In$_{14}$TiZn in P$\bar{6}$m2, hexagonal by ML-r2SCAN meta-GGA -> shear modulus of elasticity 9.5 GPa
Ba$_3$Al$_4$Zn$_{16}$Ga$_4$Sn$_5$ in Pmmn, orthorhombic by ML-r2SCAN meta-GGA -> shear modulus of elasticity 36.9 GPa
YIrGa2 in Cmcm by ML-r2SCAN meta-GGA -> shear modulus of elasticity 36.9 GPa
Mn$_4$O$_4$N in I4/m, tetragonal by ML-r2SCAN meta-GGA -> shear modulus of elasticity 60 GPa
orthorhombic BiLi<sub>2</sub>RbTe in Pnma by ML-r2SCAN+rVV10 -> shear modulus of elasticity 12.9 GPa
SrPt$_2$Al$_2$ in P4/nmm, tetragonal by ML-r2SCAN meta-GGA -> shear modulus of elasticity 27.3 GPa
VMoPt$_4$ in Pmmm, orthorhombic by ML-r2SCAN meta-GGA -> shear modulus of elasticity 135 GPa
WIr4Bi in I4/mmm by ML-r2SCAN meta-GGA -> shear modulus of elasticity 58 GPa
Rh$_3$Pb$_7$ in Im$\bar{3}$m, cubic by ML-r2SCAN meta-GGA -> shear modulus of elasticity 29.3 GPa
Ca$_2$Sn$_{12}$As in P$\bar{3}$m1, trigonal by ML-r2SCAN meta-GGA -> shear modulus of elasticity 22.8 GPa
HgInSbSe in R3m, rhombohedral by ML-r2SCAN+rVV10 -> shear modulus of elasticity 15.6 GPa
Zr$_4$V$_3$N$_8$ in R$\bar{3}$m, rhombohedral by ML-r2SCAN meta-GGA -> shear modulus of elasticity 153 GPa
CsTlTeSeS in Pmc2$_1$, orthorhombic by ML-r2SCAN meta-GGA -> shear modulus of elasticity 6.6 GPa
ZnP$_3$Br$_2$ in I$\bar{4}$2d, tetragonal by ML-r2SCAN meta-GGA -> shear modulus of elasticity 7.2 GPa
Y$_2$In$_{17}$ in R$\bar{3}$m, rhombohedral by ML-r2SCAN meta-GGA -> shear modulus of elasticity 10.2 GPa
gallium(III) telluride in C2/m, monoclinic by ML-r2SCAN+D4 -> shear modulus of elasticity 11.1 GPa
BaZn$_3$Cd$_2$As$_4$ in P2, monoclinic by ML-r2SCAN meta-GGA -> shear modulus of elasticity 29.0 GPa
C$_8$H$_5$F$_3$OS in P2$_1$/c, monoclinic by ML-r2SCAN+rVV10 -> shear modulus of elasticity 5.3 GPa
BaPrNi$_{14}$Sn$_{12}$Os$_{12}$ in P4mm, tetragonal by ML-DFT (PBEsol) -> shear modulus of elasticity 58 GPa
Os2WAl in P-3m1 by ML-r2SCAN meta-GGA -> shear modulus of elasticity 149 GPa
Li$_2$PdGa$_4$ in Cmcm, orthorhombic by ML-r2SCAN meta-GGA -> shear modulus of elasticity 35.4 GPa
Na2AcGaH8 in P4/mmm by ML-r2SCAN meta-GGA -> shear modulus of elasticity 21.0 GPa
Zn$_4$O$_2$NF in Cmcm, orthorhombic by ML-r2SCAN meta-GGA -> shear modulus of elasticity 32.5 GPa
TmLuCl6 in R-3 by ML-r2SCAN+D4 -> shear modulus of elasticity 9.6 GPa